Estimates, from a fitted model

# ML-estimated modulus of elasticity [gigapascals]
Lu2Te3 | 58
Dy0.25Y0.75 | 61
N0.15I1.85O5 | 39
Cd1 O10 Sm2 Te1 Ti2 | 140
Ni6Pd5 | 180
Ba2 P5 | 58
Ta0.43V0.57C | 490
Y0.75Gd0.25Fe2Zn20 | 130
Nb0.87Ti0.13C | 500
B1 Ge2 H2 Na1 O7 | 75
H3 Mg2 N10 Sb1 | 42
C2 Ca2 Co1 Li1 | 90
Dy3 O7 Sb1 | 220
SrP2N0.04O5.96 | 78
CuB3H5N10 | 36
R-3m Nb0.58Fe0.42 | 220
Tl0.25Mg0.75 | 44
Zr0.28Au0.552Ta0.138V0.03C | 160
Ho2Al1.525Ag1.525Ge3 | 120
Er0.667Yb0.6003Rh0.0667Lu0.667Si2O7 | 190
C3 Co2 Cr2 (C2/m) | 310
Nb3Pt2 | 230
Pt0.89Fe0.11 | 220
Bi1 Cl1 Cr1 O4 Sb1 | 90